rhombohedral MgCdS2 [R3m] was studied in ML-r2SCAN meta-GGA, where its ε_∞ equals 4.56. Mg3SO6 [R-3] was studied in ML-r2SCAN meta-GGA, where its r2SCAN-calculated ε_inf equals 2.88. Within ML-r2SCAN meta-GGA, monoclinic NaVO2F2 [P21] is found to have an ε_∞ of 3.29. trigonal Be2AlO2N [P-3m1] was studied in ML-r2SCAN0, where its ε_∞ equals 3.34. rhombohedral CuBe2O2F [R-3m] was studied in ML-r2SCAN+U and HSE06, where its ε_∞ equals 3.47. Within ML-HSE06 hybrid DFT, hexagonal LaZn3P3 [P63/mmc] is found to have an ε_∞ of 11.1. Within ML-HSE06 hybrid DFT, tetragonal ErLuAg2Te2Se2 [I41md] is found to have an ε_∞ of 8.4. triclinic Sr24Hf5VO36 [P-1] was studied in ML-HSE06 hybrid DFT, where its ε_∞ equals 3.45.